Machine-learning estimates (not calculations).

* ordered Mg₀.₇₅Zn₀.₂₅O [Cm, no. 8], substitutional cobalt on the magnesium site (CoMg): ML-r²SCAN with HSE06 band edges (remark: further charges may be stable) donor level (+1/0) above E_v 1.91 eV
* P in Cu at 550 K: ML-r2SCAN Gibbs free energy of grain boundary segregation -0.87 eV
* cadmium sulfide (110) (F4̄3m)/AlGaN₂(100) (Pmc2₁) [wurtzite (11-20)] heterointerface, lattice match 2: ML-r²SCAN+rVV10 with HSE06 band edges valence-band edge of CdS above that of AlGaN₂ 0.46 eV
* melt-quenched amorphous Te₃₃Se₃₂Ge₁₈Ga₁₇: ML-r²SCAN with HSE06's shift (remark: a learned potential made the glass; this method failed a lab check) predicted optical gap E_opt from Tauc extrapolation 0.87 eV
* Cs₃Ta₆Sn₂Sb₄ (cesium tantalum tin antimonide) [C2/m, no. 12]: ML-r²SCAN+rVV10 G-modulus 17.8 GPa
* neodymium scandate [Pnma, no. 62]: ML-PBE0 static ε_r 23.9
* Cmc21 Si2N2O(110) on Fm-3m Ag(111): ML-r²SCAN+rVV10 (remark: this method failed a lab check) interfacial work of separation 1.35 J/m²
* ordered Ba₀.₅Sr₀.₅BiO₃ [P2₁, no. 4]: ML-r2SCAN m_e* 0.44 m_0
* BaBe₂Sb₂ (barium beryllium antimonide) [P3̄m1, no. 164], (011̄4) surface plane: ML-r²SCAN+rVV10 surface energy σ 0.50 J/m²
* Al0.8125Ga0.1875As/AlAs on InP(110): ML-HSE06+SOC (remark: this method failed a lab check) valence-band edge of Al₀.₈₁₂₅Ga₀.₁₈₇₅As above that of AlAs 0.11 eV
* Ge6P4S5 [P21/m]: ML-r²SCAN+rVV10 (remark: without LO-TO splitting) top zone-centre optical mode 456 cm⁻¹
* cubic Y₃KF₁₀, substitutional oxygen on the fluorine site (OF): ML-HSE06 (remark: further charges may be stable) donor level (+1/0) above E_v 1.69 eV
* YSb on F-terminated diamond(001): ML-r²SCAN with HSE06 band edges (remark: this method failed a lab check) electron barrier height 0.62 eV
* amorphous Ge71Nb26Cu3 oxide: ML-r2SCAN (remark: a learned potential made the glass) dielectric constant κ (static) 8.4
* NiTa3Ti4 [Pmmm]: ML-r2SCAN bulk modulus B_0 154 GPa
* bismuthyl nitrate [Ibca, no. 73], nitrogen diffusion via vacancies, ion charge: 3, path: the easiest: ML-HSE06 on a learned potential's paths activation barrier for hopping 1.42 eV
* Pd₂IrZn₅Y₂Ba₄ [R3̄m, no. 166]: ML-r2SCAN G-modulus 12.5 GPa
* amorphous W72Mo26Co2: ML-r2SCAN (remark: a learned potential made the glass) density 16.06 g/cm^3
* I41/amd Sn(110) on F-43m GaP(110), fit 2: ML-r²SCAN+rVV10 with HSE06 band edges (remark: this method failed a lab check) electron barrier height 1.37 eV
* intermetallic ScMgCu [P6̄2m, no. 189]: ML-r2SCAN Drude plasma energy ħΩ_p 3.92 eV
* SrSnV2O8 [C2/c], (11-2) surface: ML-r2SCAN surface energy σ 0.63 J/m²
* intermetallic Ti₁₀NbAlRh₄ [I4/mmm, no. 139]: ML-r2SCAN ρ(300 K) 54 uOhm cm
* NbS3 [P-1], As on S's site: ML-r²SCAN+rVV10 with HSE06 band edges (remark: further charges may be stable) acceptor level (0/-1) above E_v 0.92 eV
* amorphous Bi63Ge23Zn8Mg6 oxide: ML-r²SCAN with HSE06's shift (remark: a learned potential made the glass; this method failed a lab check) predicted optical gap E_opt from Tauc extrapolation 3.45 eV
* largely disordered LaNb on amorphous HfSiO4: ML-r2SCAN (remark: a learned potential made the glass; this method failed a lab check) eWF 3.63 eV
* TiRuPtAl [F-43m]: ML-r2SCAN formation enthalpy -0.95 eV per atom
* Ba2Sr(PO4)2 [R-3m]: ML-r2SCAN high-frequency dielectric constant 3.06
* nickel arsenide (101̄0) (P6₃/mmc)/magnesium heptaboride (010) (Imma): ML-r²SCAN+rVV10 with HSE06 band edges (remark: this method failed a lab check) electron barrier height 1.22 eV
* melt-quenched amorphous ZrO₂-HfO₂-GeO₂ (23 mol% HfO₂ and 8 mol% GeO₂, balance ZrO₂): ML-r²SCAN+rVV10 (remark: a learned potential made the glass) density 6.36 g/cm^3
* Pd2Ge on ZnS(001): ML-r²SCAN with HSE06 band edges (remark: this method failed a lab check) electron barrier height 1.72 eV
* amorphous Si0.9Ba0.1O1.9 on monolayer MoS2: ML-r²SCAN with hybrid band edges (remark: a learned potential made the glass; this method failed a lab check) electron injection barrier 2.91 eV
* intermetallic Ba₂NiRh₂ [Immm, no. 71]: ML-r2SCAN formation enthalpy -0.12 eV per atom